Estimates, from a fitted model

Columns: ML-estimated band gap [eV]; ML-estimated bulk modulus [GPa]; ML-estimated formation enthalpy [eV/atom]; ML-estimated Young's modulus [GPa]
ErAs2BiO8 [I41/amd] = 3.83, 125, -2.03, 130
LaZnPS [P4/nmm] = 1.27, 71, -1.48, 97
Ba2C4Cl2O11 = 5.74, 38.7, -1.69, 40.7
Ca₀.₈Mg₀.₂Te = 3.21, 40.9, -1.69, 62
S0.84Se0.16 = 2.40, 9.7, -0.02, 16.5
OS = 3.51, 9.1, -0.85, 16.5
CaSe0.1S0.9 = 4.28, 62, -2.46, 99
KGeAs = 0.88, 35.7, -0.41, 48.4
LaH₆C₅O₇ [P1̄] = 5.09, 27.5, -1.13, 33.0
GaN0.06P0.94 = 2.06, 90, -0.50, 138
Rb₂SeTe₄ = 1.01, 16.4, -0.60, 24.1
Na₂CdSn₂O₆ = 3.36, 109, -1.84, 126
O₅RbTiV = 2.46, 74, -2.77, 108
CsY₀.₃Dy₀.₇ZnS₃ = 3.17, 33.5, -1.78, 51
VSiAs₂O₉ = 2.88, 36.7, -2.01, 89
InAl4Te8 = 1.63, 26.3, -0.61, 36.3
Sr2CaGa2Se2Te4 = 1.41, 33.1, -1.32, 43.5
Te₃Sb₂Se₃F₁₂ = 2.62, 19.6, -1.66, 27.7
Mn₀.₆Zn₀.₄P₂O₆ = 5.62, 66, -2.38, 88
HfTlAgS₃ = 1.58, 45.8, -1.03, 55
Mn9Sb8Br10O16 = 2.91, 39.9, -1.49, 49.1
InMn₀.₄Fe₀.₆AsSe = 0.89, 51, -0.42, 59
KEuI₃ = 2.69, 15.4, -1.81, 18.9
Ga4ClI3O4 = 3.43, 28.6, -1.57, 40.1